Surrogate-model predictions

monoclinic hafnium dioxide, strontium incorporated on the hafnium sublattice neighboring silver incorporated on the hafnium sublattice (Sr$_\text{Hf}$–Ag$_\text{Hf}$)
functional: ML-predicted HSE
pair binding energy for Ag$_\text{Hf}$ (q = -1) + Sr$_\text{Hf}$ (q = -2) ⇌ (Ag$_\text{Hf}$-Sr$_\text{Hf}$) (q = -3) (positive = bound): 0.49 eV